Formula	Method	Remark	ΔEc (second layer relative to the first layer) [eV]
Ba0.5Ca0.5ZrO3/SrHfO3 interface, strained to La0.5Y0.5ScO3 (001)	an ML model of a dielectric-dependent hybrid + SOC	this method failed a lab check	0.80
β-Al0.5In0.25Ga1.25O3/β-(Al0.75Ga0.25)2O3 interface, strained to β-Ga2O3 (001)	an ML model of a dielectric-dependent hybrid + SOC	this method failed a lab check	1.07
β-(Al0.25Ga0.75)2O3/β-Al2O3 interface, strained to β-Al0.75Ga1.25O3 (001)	an ML model of a dielectric-dependent hybrid + SOC	this method failed a lab check	1.50
β-(In0.125Ga0.875)2O3/β-(Al0.75Ga0.25)2O3 interface, strained to β-Lu2O3 (010)	an ML model of a dielectric-dependent hybrid + SOC	this method failed a lab check	1.62
K0.5Na0.5TaO3/LaGaO3 on LaGaO3(001)	an ML model of a dielectric-dependent hybrid + SOC	this method failed a lab check	1.92
NaSbO3/CaZrO3 interface, strained to NdGaO3 (001)	an ML model of a dielectric-dependent hybrid + SOC	this method failed a lab check	3.22
Sr0.5Pb0.5Zr0.75Hf0.25O3/CaSnO3 interface, strained to BiIn0.5Y0.5O3 (001)	an ML model of a dielectric-dependent hybrid + SOC	this method failed a lab check	-1.39
BaZr0.25Ge0.75O3/K0.5Ag0.5Ta0.75Sb0.25O3 interface, strained to K0.5Na0.5Ta0.25Nb0.75O3 (001)	an ML model of a dielectric-dependent hybrid + SOC	this method failed a lab check	-0.15